Properties predicted by machine learning for materials that may not exist (not calculations)

When the (010) surface of K2LiO9Sb3 (#2) (from the bulk band edges) is calculated with ML-r²SCAN, the ionization energy is 5.54 eV.
When the (10-10) surface of thallium(I) phosphate (#173) (from the bulk band edges) is calculated with ML-HSE06, the ionization energy is 5.63 eV.
When the (110) surface of Ni2Ta2O7 (C2/m) (from the bulk band edges) is calculated with ML-HSE06, the ionization energy is 8.44 eV.
We ran ML-HSE06 on the (10-14) surface of As2BaIn2O7 (#155) (from the bulk band edges) and found that its ionization energy is 6.58 eV.
When the (110) surface of ILuO4Sb2 (#123) (from the bulk band edges) is calculated with ML-r2SCAN+rVV10, the ionization energy is 5.52 eV.
When the (42-1) surface of CdCr4MgS8 (#15) (from the bulk band edges) is calculated with ML-r²SCAN, the ionization energy is 5.93 eV.
When the (010) surface of Li3VSe2S2 (Cmm2) (from the bulk band edges) is calculated with ML-HSE06, the ionization energy is 6.27 eV.
We ran ML-HSE06 on the (01-15) surface of Ca3O4Zn (#166) (from the bulk band edges) and found that its ionization energy is 5.05 eV.
When the (11-2) surface of NbAsO5 (P21/c) (from the bulk band edges) is calculated with ML-r²SCAN, the ionization energy is 9.00 eV.
We ran ML-HSE06 on the (31-2) surface of Ba5SeS4 (C2/m) (from the bulk band edges) and found that its ionization energy is 4.90 eV.
When the (010) surface of C19H12ClN3O (P-1) (from the bulk band edges) is calculated with ML-HSE06, the ionization energy is 5.77 eV.
We ran ML-HSE06 on the (100) surface of InNa5S4 (#11) (from the bulk band edges) and found that its ionization energy is 4.86 eV.
When the (001) surface of BaCu2(ScO3)2 (I4/mcm) (from the bulk band edges) is calculated with ML-r²SCAN, the ionization energy is 2.28 eV.
When the (001) surface of Ag2CdGeS4 (#121) (from the bulk band edges) is calculated with ML-HSE06, the ionization energy is 5.70 eV.
When the (010) surface of KO8PrS2 (#2) (from the bulk band edges) is calculated with ML-r²SCAN (remark: 4f levels left out), the ionization energy is 7.38 eV.
We ran ML-HSE06 on the (31-1) surface of Cd2O8Ti3 (#12) (from the bulk band edges) and found that its ionization energy is 7.86 eV.
When the (121) surface of CaN4Sr2U (#10) (from the bulk band edges) is calculated with ML-HSE06, the ionization energy is 3.39 eV.
When the (110) surface of Y3Al5O12 (Ia-3d) (from the bulk band edges) is calculated with ML-r²SCAN, the ionization energy is 7.16 eV.
When the (10-14) surface of Ca2Hf7S16 (R-3) (from the bulk band edges) is calculated with ML-HSE06, the ionization energy is 6.46 eV.
When the (011) surface of O2PS2Sc (#2) (from the bulk band edges) is calculated with ML-HSE06, the ionization energy is 7.55 eV.
When the (52-70) surface of MoO14S2Sb2 (#148) (from the bulk band edges) is calculated with ML-HSE06, the ionization energy is 10.30 eV.
We ran ML-HSE06 on the (111) surface of CsMoO7Tc (#36) (from the bulk band edges) and found that its ionization energy is 8.24 eV.
We ran ML-r²SCAN on the (110) surface of CCuLiO3 (#14) (from the bulk band edges) and found that its ionization energy is 4.61 eV.
We ran ML-r2SCAN+U on the (11-1) surface of Cd12Cu9K15Mn2O28 (#2) (from the bulk band edges) and found that its ionization energy is 3.31 eV.